# Approximate values from a learned model for known or invented materials

Crystal, Space group, Method, Remark, Highest phonon wavenumber at q = 0 (without LO–TO splitting) [cm-1]
MnCuZnO4, Imma, ML-r²SCAN+U, without LO-TO splitting, 673
ScPtIn, P-62m, ML-r²SCAN, without LO-TO splitting, 222
BaRu₂H₆, Pmmn, ML-r²SCAN, without LO-TO splitting, 1819
LiCuCdSnSe4, I-4, ML-r²SCAN+rVV10, without LO-TO splitting, 328
ZrNbBe₂, Amm2, ML-r²SCAN, without LO-TO splitting, 586
Tl₂NiC₆, P4/mmm, ML-HSE06, without LO-TO splitting, 2016
Ti₃CaO₇, P2₁/m, ML-r²SCANh, without LO-TO splitting, 890
V₂CAs, P6₃/mmc, ML-r²SCAN, without LO-TO splitting, 644
Mn₂NbO₃(PO₄), Cm, ML-r²SCAN+U, without LO-TO splitting, 1055
DyAu₂Ga, Fm3̄m, ML-r²SCAN, without LO-TO splitting, 140
GaS, P-6m2, ML-r²SCAN+rVV10, without LO-TO splitting, 369
Mg₂Ga₂Te₂Se₃, Cmc2₁, ML-r²SCAN+rVV10, without LO-TO splitting, 307